## RaAl4Se7 in Pmn21, temperature: 300
ML-DFT (r2SCAN) results
average lattice thermal conductivity κL at room temperature without isotope scattering (Boltzmann transport equation, r2SCAN): 0.7 W/m-K

## Bi2Se3 monolayer supported on IrTe2
ML-r²SCAN+rVV10 results
unrelaxed work of adhesion: 0.3 J/m2

## ZnCdSe (68.75% Zn)/SiGe (90.625% Ge) heterojunction on a (001) Zn0.75Cd0.25Se substrate
ML-HSE06 + SOC results
remark: this method failed a lab check
conduction-band edge of the second layer above that of the first layer: 0.0 eV

## amorphous Si0.65Y0.35O1.52N0.21
ML-DFT (r2SCAN) results
remark: a learned potential made the glass
formation energy E_f: -3.0 eV/atom

## Cd (0001)–ThO2 (110) interface
ML-r²SCAN+rVV10 results
remark: this method failed a lab check
ideal work of separation: 0.8 J/m2

## I4/mmm In(110) on P21/m ZrSe3(001)
ML-r²SCAN+rVV10 results
remark: this method failed a lab check
ideal work of separation: 0.6 J/m2

## TiZn2HgAs6 in Pna2_1, no. 33
ML-HSE06 with spin-orbit coupling where it matters, averaged at 300 K, over all directions results
HSE06 mean hole effective mass mh*: 0.6 m_0

## amorphous ZrO2 with a largely disordered BeW overlayer, interfacial oxygen 2 nm⁻²
ML-DFT (r2SCAN) results
remark: a learned potential made the glass
unrelaxed W_sep: 3.4 J/m2

## Sc4CoNi2 in R-3, no. 148
ML-DFT (r2SCAN) results
estimated band-gap energy: 0.0 eV

## InSn2Bi in I4/mmm, neutral In vacancy, In-rich
ML-r²SCAN+rVV10 results
energy of formation: 0.3 eV

## TlLaSe2 in P63/mmc, interstitial La
ML-r²SCAN with HSE06 band edges results
remark: further charges may be stable
transition level ε(−1/0) measured from the VBM: 1.6 eV

## amorphous Ta2O5/Al2O3-doped HfO2 (17.1 mol% Ta2O5 and 4.9 mol% Al2O3)
ML-DFT (r2SCAN) results
remark: a learned potential made the glass
DC dielectric constant: 18

## ScHfAu in P4mm, no. 99, neutral Hf monovacancy, Hf-rich
ML-DFT (r2SCAN) results
energy of formation: 2.6 eV

## CuAu (101)–LaInO3 (001) interface
ML-r²SCAN+rVV10 with HSE06 band edges results
n-type Schottky barrier: 1.9 eV

## SnCrWO6 in Pna21
ML-r²SCAN+U results
remark: without LO-TO splitting
highest phonon wavenumber at q = 0 (without LO–TO splitting): 842 cm⁻¹

## ZrSe2 monolayer supported on HfTe2
ML-r²SCAN+rVV10 with HSE06 band edges results
remark: this method failed a lab check
n-type Schottky barrier: 0.2 eV